| Compound | Space group | Theory | E_vac − E_F [eV] |
|---|---|---|---|
| ThMo₂Si₂C(103) surface | P4/mmm, no. 123 | ML-r2SCAN meta-GGA | 3.95 |
| MoGaSi(151) surface | Cmcm, no. 63 | ML-r2SCAN meta-GGA | 4.37 |